Estimated by a model fitted to DFT

CuAu-I ordered In0.5Ga0.5As, Ti–C complex (TiGa–CGa), an ordered alloy
functional: ML-predicted HSE06
association energy (> 0 is attractive) for neutral pair from neutral constituents: -0.22 eV